Predictions of a model fitted to DFT for real and hypothetical materials:

* SrPtTeO₆ [P312, trigonal]: ML-r2SCAN shifted to the HSE06 gap E_onset (direct absorption, α = 10/μm) 4.49 eV